These calculated values have been blurred a little, so none is exact

crystal, space group, system, method, remark, neutral-state association energy [eV]
alpha-quartz SiO2, P3221, Ga on Si's site next to interstitial Li, approximate HSE06, Ga_Si–Li_i can rearrange into a lower defect, 7.22